Surrogate-model predictions

surrogate r2SCAN+rVV10 run on ZrH2(101)/Mo(110) stack finished: work of separation = 3.5 J/m²
surrogate r2SCAN+rVV10 run on Cmcm NiB(111) on Pm-3m SrHg(110) finished: work of separation = 2.1 J/m²
surrogate r2SCAN+rVV10 run on hexagonal C(0001)/V3B4(110) stack finished: work of separation = 0.4 J/m²
surrogate r2SCAN+rVV10 run on HfSi(110)/hexagonal MoTe2(0001) stack (remark: this method failed a lab check: work of separation) finished: work of separation = 0.6 J/m²
surrogate r2SCAN+rVV10 run on Ru(0001) on C-ended Ti3AlC(111) (antiperovskite structure) (remark: this method has passed no lab check, and failed one on pairs that react) finished: work of separation = 5.2 J/m²
surrogate r2SCAN+rVV10 run on LaRh(010)/Co2MnAl(100) stack finished: work of separation = 3 J/m²
surrogate r2SCAN+rVV10 run on BPO4(100)/Ba2ZnAs2(010) stack finished: work of separation = 0.6 J/m²
surrogate r2SCAN+rVV10 run on Pnma CoB(110) on P4/mmm Sr2Nb5O9(001) finished: work of separation = 2 J/m²
surrogate r2SCAN+rVV10 run on P6/mmm AlB2(0001) on Fm-3m Cs2GeF6(111) (remark: this method failed a lab check: work of separation) finished: work of separation = 0.3 J/m²
surrogate r2SCAN+rVV10 run on P6/mmm HfB2(0001) on Pnma PtSi(101) finished: work of separation = 4.6 J/m²
surrogate r2SCAN+rVV10 run on Im-3m Nb(110) on I4/mcm Ta5Ge3(110) finished: work of separation = 4.4 J/m²
surrogate r2SCAN+rVV10 run on Pd4Se(001)/Nb(110) stack finished: work of separation = 4.5 J/m²
surrogate r2SCAN+rVV10 run on Pd2B(010)/Ru2B3(10-10) stack finished: work of separation = 3.3 J/m²
surrogate r2SCAN+rVV10 run on Fdd2 Ag2O3(010) on Fm-3m NaCl(100) finished: work of separation = 0.7 J/m²
surrogate r2SCAN+rVV10 run on Pnma Ba3GeO(010) on R-3m CaCN2(01-12) finished: work of separation = 0.7 J/m²
surrogate r2SCAN+rVV10 run on ErMg(100)/Pd(100) stack finished: work of separation = 4.6 J/m²